Estimates for ideal, clean interfaces

According to estimated r2SCAN+rVV10, Nb3B4(001)/Zr2Se(100) has a W_sep of 2.68 J/m².
According to estimated r2SCAN+rVV10, Cu3Al(100)/PdCu3(111) has a W_sep of 3.72 J/m².
At the estimated r2SCAN+rVV10 level, PtF4(100)/BaSb2O6(11-20) shows a W_sep of 1.45 J/m².
According to estimated r2SCAN+rVV10, Mg(0001) on C(001) (diamond structure) (remark: this method failed its lab check) has a W_sep of 2.37 J/m².
At the estimated r2SCAN+rVV10 level, Pm-3m TaIr3(111) on I41/amd YSi2(001) shows a W_sep of 3.98 J/m².
According to estimated r2SCAN+rVV10, Ni3Se2(01-12)/Ca3BiN(110) (remark: this method failed a lab check: work of separation) has a W_sep of 0.88 J/m².
According to estimated r2SCAN+rVV10, Zr5Al3C(10-10)/NbGa3(101) has a W_sep of 3.34 J/m².
At the estimated r2SCAN+rVV10 level, Nb3Sn(110)/MgCN2(11-20) (remark: this method failed a lab check: work of separation) shows a W_sep of 1.39 J/m².
According to estimated r2SCAN+rVV10, CoSn(0001)/Ge(111) (remark: this method failed a lab check: work of separation) has a W_sep of 2.59 J/m².
According to estimated r2SCAN+rVV10, Ti3Al(0001)/PrH2(110) has a W_sep of 2.09 J/m².
At the estimated r2SCAN+rVV10 level, Fm-3m ThGe(100) on Pm-3m MgPd(110) shows a W_sep of 2.03 J/m².
According to estimated r2SCAN+rVV10, NbGe2(0001)/ε-GaSe(0001) (remark: this method failed a lab check: work of separation) has a W_sep of 0.6 J/m².